# Machine-learning estimates

crystal  method  remark  result
Ca0.5Pb0.5Zr0.75Sn0.25O3/CaZr0.75Hf0.25O3 interface on a (001) Ba0.5Sr0.5HfO3 substrate  an ML model of a dielectric-dependent hybrid + spin-orbit coupling  this method failed a lab check  hole barrier from Ca0.5Pb0.5Zr0.75Sn0.25O3 into CaZr0.75Hf0.25O3 1.2 eV
β-AlIn0.25Ga0.75O3/β-AlGaO3 interface on a (001) β-Al0.5Ga1.5O3 substrate  an ML model of a dielectric-dependent hybrid + spin-orbit coupling  this method failed a lab check  hole barrier from β-AlIn0.25Ga0.75O3 into β-AlGaO3 0.0 eV